Surrogate-model predictions

At the ML-r²SCAN+rVV10 level, I4/mmm Ba3In2O6(001) with a P6_3/mmc SrAgP(10-10) overlayer shows a work of separation (WoS) of 0.8 J/m^2.
At the ML-r²SCAN+rVV10 level, I4/mmm MoSi2(001) on Immm K2PtS2(001) (remark: this method failed a lab check: work of separation) shows a work of separation (WoS) of 0.4 J/m^2.
According to ML-r²SCAN+rVV10, Sr(001) on SrSnO3(001) (orthorhombic perovskite structure) (remark: this method failed a lab check: a work of adhesion's change between two substrates) has an interfacial cleavage energy of 2.4 J/m^2.
At the ML-r²SCAN+rVV10 level, I-42m Ag2BaGeS4(110) with an Im-3m W(110) overlayer (remark: this method failed a lab check: work of separation) shows a work of separation (WoS) of 1.9 J/m^2.
At the ML-r²SCAN+rVV10 level, Fm-3m NbC(100) with a Fm-3m ZrN(100) overlayer shows a work of separation (WoS) of 3.5 J/m^2.
At the ML-r²SCAN+rVV10 level, Pt(001) on Si-ended Ti3SiC2(0001) (312 MAX structure) (remark: this method has passed no lab check, and failed one on pairs that react) shows an interfacial cleavage energy of 5.6 J/m^2.
At the ML-r²SCAN+rVV10 level, I4/mmm HfH2(112) with an I4/mcm Fe2B(101) overlayer shows a work of separation (WoS) of 3.7 J/m^2.
At the ML-r²SCAN+rVV10 level, I4_1/amd TiO2(112) with a P6_3/mmc PtSn(10-10) overlayer (remark: this method failed a lab check: work of separation) shows a work of separation (WoS) of 0.5 J/m^2.